Surrogate-model predictions

[ML-predicted r2SCAN+rVV10] P-3m1 Sc2C(0001) on P-3m1 Ba3MgNb2O9(01-11) (remark: this method failed a lab check: work of separation): work of separation = 2.5 J/m²
[ML-predicted r2SCAN+rVV10] LaYO3(001) [Pnma] on Ba2CaWO6(112) [I4/m]: work of separation = 2 J/m²
[ML-predicted r2SCAN+rVV10] MgAg(100) [Pm-3m] on CoS2(100) [Pa-3]: work of separation = 2 J/m²
[ML-predicted r2SCAN+rVV10] MgTe2(100) [Pa-3] on SrSe(100) [Fm-3m]: work of separation = 0.3 J/m²
[ML-predicted r2SCAN+rVV10] F-43m GaN(100) on F-43m GaSb(100): work of separation = 3 J/m²
[ML-predicted r2SCAN+rVV10] P-3m1 SnSe2(0001) on P-421m BaS3(101): work of separation = 0.4 J/m²
[ML-predicted r2SCAN+rVV10] rhombohedral perovskite-structured LaAlO3(10−10)/Pt(111) interface (remark: this method failed a lab check: a work of adhesion's change between two substrates): work of separation = 1.1 J/m²
[ML-predicted r2SCAN+rVV10] Co2Al9(101) [P21/c] on Cu2O(111) [Pn-3m] (remark: this method failed a lab check: work of separation): work of separation = 2.3 J/m²
[ML-predicted r2SCAN+rVV10] HoTe(100) [Fm-3m] on Hf(10-11) [P63/mmc]: work of separation = 2 J/m²
[ML-predicted r2SCAN+rVV10] WO3(001) [P4/nmm] on BaO2(001) [I4/mmm]: work of separation = 0.4 J/m²
[ML-predicted r2SCAN+rVV10] Fm-3m TaC(100) on P4/nmm LaCuOSe(101) (remark: this method failed a lab check: work of separation): work of separation = 1 J/m²
[ML-predicted r2SCAN+rVV10] CaMg2As2(0001) [P-3m1] on SrCuAs(0001) [P63/mmc]: work of separation = 1.2 J/m²